Estimated by a model fitted to DFT

Formula	Space group	System	Theory	Result
4H-SiC	-	interstitial vanadium atom neighboring beryllium substituting for silicon	ML-estimated HSE06	complex binding energy (Be_Si′ + vanadium_i^•• -> (Be_Si–vanadium_i)^•, > 0 is attractive) 3.71 eV
monoclinic ZrO2	P21/c, No. 14	interstitial sodium atom neighboring lanthanum substituting for zirconium	ML-HSE06	complex binding energy (La_Zr′ + Na_i^• -> (La_Zr–Na_i)^×, > 0 is attractive) 0.35 eV
alpha-GaN	-	interstitial carbon atom neighboring carbon substituting for gallium	estimated HSE06	complex binding energy (C_Ga^• + C_i^•• -> (C_Ga–C_i)^•••, > 0 is attractive) 2.18 eV
cubic BAs	F-43m	In on B's site next to a vacancy of B	ML-predicted HSE06	complex binding energy (neutral pair from neutral constituents, > 0 is attractive) 0.79 eV
beta-Si3N4	-	titanium substituting for silicon neighboring lutetium substituting for silicon	estimated HSE06	complex binding energy (neutral pair from neutral constituents, > 0 is attractive) 0.23 eV
hexagonal La2O3	P-3m1, No. 164	titanium substituting for lanthanum neighboring hafnium substituting for lanthanum	ML-estimated HSE06	complex binding energy (Hf_La^• + Ti_La′ -> (Hf_La–Ti_La)^×, > 0 is attractive) 0.34 eV
2H-WSe2	-	lanthanum substituting for tungsten neighboring fluorine substituting for selenium	surrogate HSE06	complex binding energy (neutral pair from neutral constituents, > 0 is attractive) 2.25 eV
3C-GaP	-	tellurium substituting for phosphorus neighboring tellurium substituting for phosphorus	ML-estimated HSE06	complex binding energy (neutral pair from neutral constituents, > 0 is attractive) -0.41 eV
zincblende GaAs	-	interstitial nickel atom neighboring an arsenic vacancy	surrogate HSE06	complex binding energy (V_As^× + Ni_i^× -> (V_As–Ni_i)^×, > 0 is attractive) 1.24 eV
CuAu-type In0.5Ga0.5As	-	manganese substituting for indium neighboring calcium substituting for indium, ordered alloy phase	ML-estimated HSE06	complex binding energy (Ca_In′ + Mn_In^× + h⁺ -> (Ca_In–Mn_In)^×, > 0 is attractive) 0.07 eV
indium gallium zinc oxide (InGaZnO4)	P2/m, No. 10	oxygen vacancy neighboring strontium substituting for zinc, ordered alloy phase	ML-predicted HSE06	complex binding energy (Sr_Zn^× + V_O^•• -> (Sr_Zn–V_O)^••, > 0 is attractive) 0.42 eV
monoclinic HfO2	-	tungsten substituting for hafnium neighboring tungsten substituting for hafnium	estimated HSE06	complex binding energy (W_Hf^× + W_Hf^• -> (W_Hf–W_Hf)^•, > 0 is attractive) 0.27 eV
alpha-Ge	-	interstitial hydrogen atom neighboring a substitutional tungsten dopant	ML-predicted HSE06	complex binding energy (W_Ge^•• + H_i′ -> (W_Ge–H_i)^•, > 0 is attractive) 1.58 eV
tetragonal SrTiO3	I4/mcm, No. 140	interstitial iron atom neighboring phosphorus substituting for titanium	ML-estimated HSE06	complex binding energy (P_Ti^• + Fe_i^• -> (P_Ti–Fe_i)^••, > 0 is attractive) 0.24 eV
alpha-SnO	P4/nmm	Sb on Sn's site next to interstitial N	surrogate HSE06	complex binding energy (E_F at the VBM, > 0 is attractive) -0.04 eV
alpha-Al2O3	R-3c	Ca on Al's site next to Cd on Al's site	ML-HSE06	complex binding energy (Ca_Al′ + Cd_Al^× -> (Ca_Al–Cd_Al)′, > 0 is attractive) 0.38 eV
beta-Ga2O3	-	interstitial fluorine atom neighboring tin substituting for gallium	estimated HSE06	complex binding energy (Fermi level at the host's own trapped hole's level, > 0 is attractive) -0.31 eV
diamond cubic Si	Fd-3m	Sc on Si's site next to interstitial Cu	ML-predicted HSE06	complex binding energy (Sc_Si^× + Cu_i^• -> (Sc_Si–Cu_i)^•, > 0 is attractive) 0.65 eV
ordered Hf0.5Zr0.5O2	Pc, No. 7	tungsten substituting for zirconium neighboring iron substituting for hafnium, ordered alloy phase	ML-estimated HSE06	complex binding energy (neutral pair from neutral constituents, > 0 is attractive) 3.11 eV
c-BN	-	interstitial chromium atom neighboring fluorine substituting for nitrogen	estimated HSE06	complex binding energy (E_F at the CBM, > 0 is attractive) 2.82 eV
rutile SnO2	-	magnesium substituting for tin neighboring fluorine substituting for oxygen	ML-predicted HSE06	complex binding energy (F_O^• + Mg_Sn′′ -> (F_O–Mg_Sn)′, > 0 is attractive) 1.47 eV
zincblende AlAs	-	interstitial hydrogen atom neighboring an aluminum vacancy	ML-estimated HSE06	complex binding energy (V_Al′ + H_i^• -> (V_Al–H_i)^×, > 0 is attractive) 1.79 eV
rutile GeO2	-	phosphorus substituting for oxygen neighboring aluminum substituting for germanium	ML-HSE06	complex binding energy (neutral pair from neutral constituents, > 0 is attractive) 1.56 eV
zincblende Si0.5Ge0.5	F-43m, No. 216	interstitial oxygen atom neighboring aluminum substituting for silicon, ordered alloy phase	surrogate HSE06	complex binding energy (Al_Si′ + O_i^× -> (Al_Si–O_i)′, > 0 is attractive) 0.17 eV